Formula & Space group & Case & Method & Remark & Result \\
\hline
Na2CeYSe4 & P2/m & - & ML-r²SCAN+rVV10 shifted to the HSE06 gap & - & birefringence at long wavelengths 0.108 \\
MgNiIrIn & F-43m & - & ML-r²SCAN & - & reflectance (650 nm) 60.0 % \\
Yb$_4$In$_4$IrPd$_3$ & Pnma & - & ML-r²SCAN & - & wavelength (dip in reflectance) 470 nm \\
barium magnesium carbonate & R-3c & chromium substitutional on magnesium ($\mathrm{Cr_{Mg}}$) & ML-HSE & further charges may be stable & transition level below conduction band (+1/0) 3.50 eV \\